{"compound": "RbAgUTe3", "space_group": "Cmcm", "system": "In_U center, in the growth that favours it most", "method": "ML-r2SCAN with HSE06 band edges", "remark": "further charges may be stable", "E_form (EF at midgap) [eV]": 0.7}
{"compound": "Al2SiO5", "space_group": "Pnnm", "system": "F on O's site, in the growth that favours it most", "method": "ML-r2SCAN with HSE06 band edges", "remark": "further charges may be stable", "E_form (EF at midgap) [eV]": 0.2}
{"compound": "GaBAs2", "space_group": "R3m", "system": "Sb on Ga's site, in the growth that favours it most", "method": "ML-r2SCAN+rVV10 with HSE06 band edges", "remark": "further charges may be stable", "E_form (EF at midgap) [eV]": 2.4}
{"compound": "BiMg2O2(PO4)", "space_group": "Pnma", "system": "Cu_Mg center, in the growth that favours it most", "method": "ML-r2SCAN with HSE06 band edges", "remark": "further charges may be stable", "E_form (EF at midgap) [eV]": 0.4}
{"compound": "LaCuOS", "space_group": "P4/nmm", "system": "N on O's site, in the growth that favours it most", "method": "ML-r2SCAN with HSE06 band edges", "remark": "further charges may be stable", "E_form (EF at midgap) [eV]": 2.1}
{"compound": "M-LiTa3O8", "system": "vanadium at the Ta position, in the growth that favours it most", "method": "ML-r2SCAN with HSE06 band edges", "remark": "further charges may be stable", "E_form (EF at midgap) [eV]": 0.8}
{"compound": "CsSbP2S7", "space_group": "C2", "system": "V_Cs center, in the growth that favours it most", "method": "ML-r2SCAN with HSE06 band edges", "remark": "further charges may be stable", "E_form (EF at midgap) [eV]": 0.0}
{"compound": "LuCuSe2", "space_group": "C2/m", "system": "Mn_Cu center", "method": "an ML model of the study of a defect (r2SCAN, against HSE06's band edges)", "remark": "further charges may be stable", "defect formation energy E_f (EF at midgap, most favorable chemical potentials) [eV]": 0.8}
{"compound": "Hf7ZrO16", "space_group": "P1", "system": "H_i center, in the growth that favours it most", "method": "ML-r2SCAN with HSE06 band edges", "remark": "further charges may be stable", "E_form (EF at midgap) [eV]": 1.2}
{"compound": "Na3Tm2InSe6", "space_group": "C2/m", "system": "H_i center, in the growth that favours it most", "method": "ML-r2SCAN+rVV10 with HSE06 band edges", "remark": "further charges may be stable", "E_form (EF at midgap) [eV]": 1.6}
{"compound": "TlAlO3", "space_group": "R3c", "system": "Sb_Al center", "method": "an ML model of the study of a defect (r2SCAN, against HSE06's band edges, with one trapped carrier's self-interaction removed)", "remark": "further charges may be stable", "defect formation energy E_f (EF at midgap, most favorable chemical potentials) [eV]": -1.3}
{"compound": "Nb2O5", "space_group": "C2/m", "system": "interstitial Ga, in the growth that favours it most", "method": "ML-r2SCAN with HSE06 band edges", "remark": "further charges may be stable", "E_form (EF at midgap) [eV]": -1.7}
{"compound": "SrZrSiO5", "space_group": "C2/c", "system": "P_Si center, in the growth that favours it most", "method": "ML-r2SCAN with HSE06 band edges", "remark": "further charges may be stable", "E_form (EF at midgap) [eV]": -0.8}
{"compound": "CeHf3O8", "space_group": "P-1", "system": "V_O center, in the growth that favours it most", "method": "ML-r2SCAN with HSE06 band edges", "remark": "further charges may be stable", "E_form (EF at midgap) [eV]": -0.6}
{"compound": "MnGaF5", "space_group": "C2221", "system": "V_Mn center, in the growth that favours it most", "method": "ML-r2SCAN with HSE06 band edges", "remark": "further charges may be stable", "E_form (EF at midgap) [eV]": 0.1}
{"compound": "Sr8Te4As3P3O4", "space_group": "C2", "system": "H_i center, in the growth that favours it most", "method": "ML-r2SCAN with HSE06 band edges", "remark": "further charges may be stable", "E_form (EF at midgap) [eV]": 1.0}
{"compound": "Hf7SiO16", "space_group": "P1", "system": "interstitial H", "method": "an ML model of the study of a defect (r2SCAN, against HSE06's band edges)", "remark": "further charges may be stable", "defect formation energy E_f (EF at midgap, most favorable chemical potentials) [eV]": 0.9}
{"compound": "BaCaS2", "space_group": "P4/n", "system": "Ba_S center, in the growth that favours it most", "method": "ML-r2SCAN+rVV10 with HSE06 band edges", "remark": "further charges may be stable", "E_form (EF at midgap) [eV]": 1.5}
{"compound": "ZrO2", "space_group": "P42/mnm", "system": "Rh_Zr center, in the growth that favours it most", "method": "ML-r2SCAN with HSE06 band edges", "remark": "further charges may be stable", "E_form (EF at midgap) [eV]": 0.9}
{"compound": "ZnSnN2", "space_group": "Pna21", "system": "O_N center", "method": "an ML model of the study of a defect (r2SCAN, against HSE06's band edges)", "remark": "further charges may be stable", "defect formation energy E_f (EF at midgap, most favorable chemical potentials) [eV]": -0.2}
{"compound": "α-Ge3N4", "system": "Cu_Ge center", "method": "an ML model of the study of a defect (r2SCAN, against HSE06's band edges)", "remark": "further charges may be stable", "defect formation energy E_f (EF at midgap, most favorable chemical potentials) [eV]": 4.2}
{"compound": "C4H4CaO6", "space_group": "C2/c", "system": "O_i center, in the growth that favours it most", "method": "ML-r2SCAN with HSE06 band edges", "remark": "further charges may be stable", "E_form (EF at midgap) [eV]": 2.0}
{"compound": "In2GeSe", "space_group": "I-42d", "system": "F_Se center, in the growth that favours it most", "method": "ML-r2SCAN+rVV10 with HSE06 band edges", "remark": "further charges may be stable", "E_form (EF at midgap) [eV]": 0.9}
{"compound": "Ag2SiS2Se", "space_group": "Cmc21", "system": "interstitial H", "method": "an ML model of the study of a defect (r2SCAN+rVV10, against HSE06's band edges)", "remark": "further charges may be stable", "defect formation energy E_f (EF at midgap, most favorable chemical potentials) [eV]": 1.5}